Estimates for ideal, clean interfaces

When Im-3m W(111) on P63/mmc Zr3Al3C5(0001) is calculated with ML-estimated r²SCAN+rVV10, the work of separation is 3.27 J/m².
We ran ML-estimated r²SCAN+rVV10 on a β-WP2(111)/hexagonal CaP(10-10) junction (remark: this method failed a lab check: work of separation) and found that its work of separation is 1.8 J/m².
We ran ML-estimated r²SCAN+rVV10 on an orthorhombic Mo2C(101)/hcp Lu(0001) junction and found that its work of separation is 4.27 J/m².
We ran ML-estimated r²SCAN+rVV10 on a B2 HoMg(110)/tetragonal Hf3Ge(100) junction and found that its work of separation is 2.67 J/m².
When a rhombohedral Ti5Al2C3(0001)/α-MoGe2(001) junction is calculated with ML-estimated r²SCAN+rVV10, the work of separation is 3.94 J/m².
When Pnnm PtGe2(101) on Im-3m W(110) is calculated with ML-estimated r²SCAN+rVV10, the work of separation is 3.64 J/m².
When a ferroelectric orthorhombic ZrO2(210)/HfO2(011) (Pbca) junction is calculated with ML-estimated r²SCAN+rVV10, the work of separation is 3.54 J/m².
We ran ML-estimated r²SCAN+rVV10 on a TaN(10-10) (P-62m)/rhombohedral LaCuO2(11-20) junction (remark: this method failed a lab check: work of separation) and found that its work of separation is 2.61 J/m².
When I4/mmm XeF2(101) on P4/nmm BiOBr(001) is calculated with ML-estimated r²SCAN+rVV10, the work of separation is 0.19 J/m².
We ran ML-estimated r²SCAN+rVV10 on Pm-3m NdCd(100) on Fm-3m TiN(100) and found that its work of separation is 1.6 J/m².
When a cubic SrHg(100)/α-Al(100) junction is calculated with ML-estimated r²SCAN+rVV10, the work of separation is 1.87 J/m².
We ran ML-estimated r²SCAN+rVV10 on a hexagonal NbAu2(10-10)/cubic YMg(111) junction and found that its work of separation is 3.89 J/m².
When a hexagonal Zr5Si3(0001)/α-Pt2Si(101) junction is calculated with ML-estimated r²SCAN+rVV10, the work of separation is 3.51 J/m².
When a cubic BeS(100)/orthorhombic Na2PtO2(010) junction is calculated with ML-estimated r²SCAN+rVV10, the work of separation is 1.45 J/m².
We ran ML-estimated r²SCAN+rVV10 on a tetragonal AgAuF4(100)/orthorhombic ZnGeN2(010) junction and found that its work of separation is 1.31 J/m².
When an orthorhombic Ag3PS4(100)/cubic BAs(100) junction is calculated with ML-estimated r²SCAN+rVV10, the work of separation is 1.32 J/m².
We ran ML-estimated r²SCAN+rVV10 on a tetragonal InGaP2(001) [zincblende (100)]/cubic SrSe(100) junction and found that its work of separation is 0.56 J/m².
When an orthorhombic HfSi2(001)/tetragonal TiAl3(101) junction is calculated with ML-estimated r²SCAN+rVV10, the work of separation is 3.07 J/m².
We ran ML-estimated r²SCAN+rVV10 on a B2 VTc(110)/tetragonal CuAl2(110) junction and found that its work of separation is 3.84 J/m².
We ran ML-estimated r²SCAN+rVV10 on an orthorhombic Rh2O3(010)/cubic NbRuSb(110) junction and found that its work of separation is 3.19 J/m².
When Fm-3m YH2(111) on Pm-3n Nb3Au(111) is calculated with ML-estimated r²SCAN+rVV10, the work of separation is 2.45 J/m².
We ran ML-estimated r²SCAN+rVV10 on a rhombohedral SbI3(01-12)/cubic PbS(111) junction and found that its work of separation is 0.31 J/m².
When P63/mmc Ti2AlN(0001) on F-43m ZnS(111)A is calculated with ML-estimated r²SCAN+rVV10 (remark: this method failed a lab check: work of separation), the work of separation is 2.49 J/m².
When a bcc V(100)/zinc-blende BeTe(100) junction is calculated with ML-estimated r²SCAN+rVV10 (remark: this method failed a lab check: work of separation), the work of separation is 2.25 J/m².
When Fd-3m Gd2Ti2O7(100) on P42/mmc PtS(101) is calculated with ML-estimated r²SCAN+rVV10, the work of separation is 1.4 J/m².
When Fm-3m PbF2(110) on Pnma SrZrO3(001) is calculated with ML-estimated r²SCAN+rVV10, the work of separation is 1.38 J/m².
When Ca(001) on N-ended TaN(0001) (tungsten carbide structure) is calculated with ML-estimated r²SCAN+rVV10 (remark: this method has passed no lab check, and failed one on pairs that react), the work of separation is 4.12 J/m².
When a CsCl-type NdZn(111)/orthorhombic Zr3AlN(010) junction is calculated with ML-estimated r²SCAN+rVV10, the work of separation is 3.02 J/m².
We ran ML-estimated r²SCAN+rVV10 on I4/mmm VNi3(001) on I4/mcm BaTe2(112) (remark: this method failed a lab check: work of separation) and found that its work of separation is 1.87 J/m².
When P6422 TaSi2(0001) on Fm-3m Pd(100) is calculated with ML-estimated r²SCAN+rVV10, the work of separation is 4.68 J/m².
We ran ML-estimated r²SCAN+rVV10 on a monoclinic Ni5Ge3(110)/hexagonal InN(11-20) junction (remark: this method failed a lab check: work of separation) and found that its work of separation is 2.42 J/m².
We ran ML-estimated r²SCAN+rVV10 on an α-Ta(110)/antifluorite Na2O(111) junction (remark: this method failed a lab check: work of separation) and found that its work of separation is 0.48 J/m².